* Rb4LiSn2VO7 (P-1): ML-r²SCAN+rVV10 electron effective mass m* 4 m0
* Fe₀.₇₂Si₀.₀₉B₀.₁₉ amorphous alloy: ML-DFT (r2SCAN) (remark: a learned potential made the glass) ΔE_form 0.0 eV/atom